Approximate values from a learned model for real and hypothetical materials (not simulated directly).

Crystal  Symmetry  Case  Method  Remark  ε(+1/0) − E_v [eV]
BeCdSi2P4  I-4  Sb on Be's site  ML-DD-RSH-CAM  further charges may be stable  1.88
Sr2FeNbO6  I4/m  W on the Nb site (W_Nb)  ML-HSE  further charges may be stable  3.24
CsCaP  P4/nmm  P vacancy  ML-HSE  further charges may be stable  2.06
BaTiO3  R3m  C on the O site (C_O)  ML-r²SCAN with HSE06 band edges  further charges may be stable  2.61
CuGa2AsSe2  I-4m2  H interstitial defect (H_i)  ML-HSE  further charges may be stable  0.83
Ba3Al3As5  R-3c  K on the Ba site (K_Ba)  ML-HSE  further charges may be stable  0.06
SiS2  I-42d  Al on the Si site (Al_Si)  ML-HSE  further charges may be stable  0.32
MgZnSe2  R3m  Nd on Zn's site  ML-HSE  further charges may be stable; 4f levels left out  2.75
Hf3O3As2  Cm  Pt on the Hf site (Pt_Hf)  ML-HSE  further charges may be stable  0.05
BaNbSbO6  P-31c  W on Sb's site  ML-r²SCAN with HSE06 band edges  further charges may be stable  3.41
PtF4  Fdd2  Li interstitial defect (Li_i)  ML-HSE  further charges may be stable  2.25
MgTi2O2(AsO4)2  P21/c  Se on the O site (Se_O)  ML-r²SCAN with HSE06 band edges  further charges may be stable  2.30